Neural-network predictions.

ML-r2SCAN+rVV10 predicts that ordered CaTe0.375Se0.375S0.25 (010) (P2/c) has a predicted surface band gap of 1.7 eV.
ML-r2SCAN predicts that Sr9Pd (Fm-3m) has a mean imaginary part of the interband dielectric function from 800 to 2500 nm of 27.